Learned estimates of DFT results for known or invented materials:

| Crystal | Symmetry | Theory | Result |
|---|---|---|---|
| CIn2S | P61 | ML-r2SCAN+rVV10 | mh* 1.21 mₑ |
| As3InSr3 | Cmce | ML-r2SCAN+rVV10 | mh* 0.73 mₑ |
| K14Fe8Br14F17 | C2/m | ML-r2SCAN+U | mh* 39 mₑ |
| PbS3Sr2 | Immm | ML-r2SCAN+rVV10, without spin-orbit coupling, averaged at 300 K, over all directions | average hole effective mass 0.52 mₑ |
| Be4CaN21OP8Y5 | Cm | ML-r2SCAN | mh* 2.05 mₑ |
| BrClHRb3 | P21/m | ML-r2SCAN+rVV10 | mh* 12.6 mₑ |
| C14H10F2N2O2 | P21/c | ML-r2SCAN+rVV10 | mh* 7.0 mₑ |
| Ca2Mg3S25Zn20 | R32 | ML-HSE06 with spin-orbit coupling where it matters, averaged at 300 K, over all directions | average hole effective mass (HSE06) 1.35 mₑ |
| GeP2S3Se3 | R3 | ML-r2SCAN+rVV10, averaged at 300 K | average hole effective mass 1.29 mₑ |
| MgP4O11 | P21/c | ML-r2SCAN | mh* 11.5 mₑ |
| CdO8Tc2 | P-3m1 | ML-r2SCAN+rVV10 | mh* 3.8 mₑ |
| O32Sr3V12Zn | Cm | ML-r2SCAN+U | mh* 12.1 mₑ |
| Ag2PuS4Tl2 | C2/m | ML-r2SCAN+rVV10 | mh* 1.26 mₑ |
| Ag3AsS3 | C2/c | ML-r2SCAN | mh* 1.22 mₑ |
| CrF8GaPb | C2/c | ML-r2SCAN | mh* 13.5 mₑ |
| NiScCr2O8·2H2O | P-1 | ML-r2SCAN | mh* 7.6 mₑ |
| F19IO4V14 | P-1 | ML-r2SCAN+rVV10 | mh* 26.1 mₑ |
| Ge2La2S3Se2 | P-1 | ML-r2SCAN+rVV10, without spin-orbit coupling, averaged at 300 K | average hole effective mass 0.86 mₑ |
| Mg4O3S3Zn2 | P21 | ML-HSE06 with spin-orbit coupling where it matters, averaged at 300 K, over all directions | average hole effective mass (HSE06) 1.53 mₑ |
| GaGeSSb | P3m1 | ML-r2SCAN+rVV10 | mh* 0.288 mₑ |
| CrF5LiNa | P21/c | ML-r2SCAN | mh* 25.2 mₑ |
| Ba3Mg2O10Ra3Zn2 | C2/c | ML-r2SCAN | mh* 5.0 mₑ |
| AlGd3S6 | Cmc21 | ML-r2SCAN+rVV10 | mh* 1.06 mₑ |
| K3LiFeH6 | R-3m | ML-r2SCAN | mh* 36 mₑ |
| Ca2N4SnZr | R-3m | ML-r2SCAN+rVV10 | mh* 0.84 mₑ |
| Li2WSiN4 | I-42m | ML-r2SCAN+rVV10 | mh* 1.29 mₑ |
| CoMgO4Pd | Imma | ML-r2SCAN+U | mh* 2.77 mₑ |
| Cl10In2Mg2U | I222 | ML-r2SCAN+U+rVV10 | mh* 6.8 mₑ |
| MnMoO6Ta | P42nm | ML-r2SCAN+U | mh* 3.12 mₑ |
| CdH33C20N4Cl5 | P-42c | ML-r2SCAN+rVV10 | mh* 5.7 mₑ |
| Cs2Rb3Na2Ag8V5O20 | I-42m | ML-r2SCAN+rVV10, without spin-orbit coupling, averaged at 300 K, over all directions | average hole effective mass 1.87 mₑ |
| IKNiO6 | P312 | ML-r2SCAN | mh* 9.7 mₑ |